## Y3Ti3Ni2Sn3Ge3Pd4 (P3m1)
ML-DFT-r2SCAN results
C$_{33}$: 180 GPa

## KTlIn2Se4 (I422)
ML-r2SCAN+rVV10 and r2SCAN results
C$_{33}$: 89 GPa

## monoclinic Ca$_{10}$La$_{5}$Yb$_{12}$Ag$_{3}$ (P2/m, monoclinic)
ML-DFT-r2SCAN results
C$_{33}$: 42 GPa

## YBiO3 (P21/m)
ML-r2SCAN+rVV10 results
C$_{33}$: 120 GPa

## orthorhombic MgRhBi (Cmcm, orthorhombic)
ML-DFT-r2SCAN results
C$_{33}$: 120 GPa

## trigonal CaAlGeH (P3m1, trigonal)
ML-DFT-r2SCAN results
C$_{33}$: 81 GPa

## tetragonal Sc$_{4}$Rh$_{3}$Au (P4/mmm, tetragonal)
ML-DFT-r2SCAN results
C$_{33}$: 191 GPa

## monoclinic Na$_{2}$ScH$_{2}$F$_{8}$ (C2/m, monoclinic)
ML-r2SCAN+U results
C$_{33}$: 58 GPa

## orthorhombic SrGa$_{6}$Pt$_{8}$Rh$_{2}$ (Imma, orthorhombic)
ML-DFT-r2SCAN results
C$_{33}$: 259 GPa

## monoclinic Y$_{6}$InBiO$_{12}$ (C2, monoclinic)
ML-DFT-r2SCAN results
C$_{33}$: 218 GPa

## HfMn6Si6 (P6/mmm)
ML-DFT-r2SCAN results
C$_{33}$: 413 GPa

## monoclinic Pd$_{7}$Sn$_{3}$ (C2/m, monoclinic)
ML-DFT-r2SCAN results
C$_{33}$: 203 GPa

## tetragonal SiSb$_{3}$P$_{2}$Se$_{4}$ (I4mm, tetragonal)
ML-DFT-r2SCAN results
C$_{33}$: 55 GPa

## hexagonal CrGa$_{2}$ (P6/mmm, hexagonal)
ML-DFT-r2SCAN results
C$_{33}$: 152 GPa

## ORu2Zn2 (P4/nmm)
ML-DFT-r2SCAN results
C$_{33}$: 252 GPa

## orthorhombic VAl (Imma, orthorhombic)
ML-DFT-r2SCAN results
C$_{33}$: 213 GPa

## monoclinic YInO$_{3}$ (C2/c, monoclinic)
ML-r2SCAN+U results
C$_{33}$: 221 GPa

## tetragonal TiNi$_{2}$Al$_{4}$ (I4/mmm, tetragonal)
ML-DFT-r2SCAN results
C$_{33}$: 246 GPa

## rhombohedral RhCo$_{5}$ (R$\bar{3}$c, rhombohedral)
ML-DFT-r2SCAN results
C$_{33}$: 371 GPa

## Ir3As2 (P-4m2)
ML-DFT-r2SCAN results
C$_{33}$: 329 GPa

## Ba3Ga2Pt4 (C2/m)
ML-DFT-r2SCAN results
C$_{33}$: 91 GPa

## orthorhombic SrNiIn$_{2}$ (Cmcm, orthorhombic)
ML-DFT-r2SCAN results
C$_{33}$: 80 GPa

## orthorhombic K$_{3}$LaAs$_{2}$ (Ibam, orthorhombic)
ML-r2SCAN+rVV10 results
C$_{33}$: 33 GPa

## monoclinic Be$_{2}$Zn$_{2}$Si$_{7}$GeAs$_{8}$ (C2/m, monoclinic)
ML-DFT-r2SCAN results
C$_{33}$: 145 GPa

## orthorhombic Nb$_{5}$Zr$_{5}$Zn$_{6}$ (Amm2, orthorhombic)
ML-DFT-r2SCAN results
C$_{33}$: 200 GPa

## Tb2Ti3Pd2Al (Cm)
ML-DFT-r2SCAN results
C$_{33}$: 139 GPa

## tetragonal MgHf$_{2}$O$_{6}$ (P4$_{2}$/mnm, tetragonal)
ML-DFT-r2SCAN results
C$_{33}$: 356 GPa

## Ga5Si2Au (I4/mcm)
ML-DFT-r2SCAN results
C$_{33}$: 111 GPa

## tetragonal In$_{8}$Te (I4/mmm, tetragonal)
ML-DFT-r2SCAN results
C$_{33}$: 47 GPa

## CaPt2Sb2 (P21/c)
ML-DFT-r2SCAN results
C$_{33}$: 145 GPa

## Ba3SiS5 (Pnma)
ML-r2SCAN+rVV10 results
C$_{33}$: 79 GPa

## Sb2AlTe4 (R-3m)
ML-r2SCAN+rVV10 results
C$_{33}$: 39 GPa